{"formula": "Ag₁₀In₅S₁₂Sc₃Se₈Y₂", "sg": "Cc", "xc": "ML-r2SCAN", "frequency of the strongest IR mode [1/cm]": 273}
{"formula": "CuF₁₈Hf₄", "sg": "P6₃mc", "xc": "ML-r2SCAN+U and HSE06", "frequency of the strongest IR mode [1/cm]": 458}
{"formula": "AgMnS₃Y", "sg": "R-3", "xc": "ML-r2SCAN", "frequency of the strongest IR mode [1/cm]": 201}
{"formula": "Ba₃In₂P₄", "sg": "Pnma", "xc": "ML-r2SCAN+rVV10 and r2SCAN", "frequency of the strongest IR mode [1/cm]": 214}